{"compound": "Ti3Cr3As2P", "space_group": "P-62m", "method": "ML-DFT (PBEsol)", "estimated band-gap energy [eV]": 0.00}
{"compound": "Na in Al at 800 K", "method": "ML-DFT (r2SCAN)", "Gibbs free energy of grain boundary segregation [eV]": -0.76}